Formula; Method; Remark; Result
CdTe/In₀.₆₈₇₅Al₀.₂₅Ga₀.₀₆₂₅As₀.₆₈₇₅Sb₀.₃₁₂₅ interface, (001) orientation, at the in-plane lattice constant of CdTe; ML-HSE06+SOC; this method failed a lab check; hole barrier from CdTe into In₀.₆₈₇₅Al₀.₂₅Ga₀.₀₆₂₅As₀.₆₈₇₅Sb₀.₃₁₂₅ -0.50 eV
Al0.9375Ga0.0625As0.125Sb0.875/In0.125Al0.875Sb on GaSb(110); ML-HSE06+SOC; this method failed a lab check; hole barrier from Al₀.₉₃₇₅Ga₀.₀₆₂₅As₀.₁₂₅Sb₀.₈₇₅ into In₀.₁₂₅Al₀.₈₇₅Sb -0.18 eV
In₀.₃₁₂₅Ga₀.₆₈₇₅As/Si₀.₅Ge₀.₅ interface, (110) orientation, at the in-plane lattice constant of Ge; ML-HSE06+SOC; this method failed a lab check; hole barrier from In₀.₃₁₂₅Ga₀.₆₈₇₅As into Si₀.₅Ge₀.₅ -0.05 eV
Ge/Si₀.₄₃₇₅Ge₀.₅Sn₀.₀₆₂₅ interface, (110) orientation, at the in-plane lattice constant of Si; ML-HSE06+SOC; this method failed a lab check; hole barrier from Ge into Si₀.₄₃₇₅Ge₀.₅Sn₀.₀₆₂₅ 0.33 eV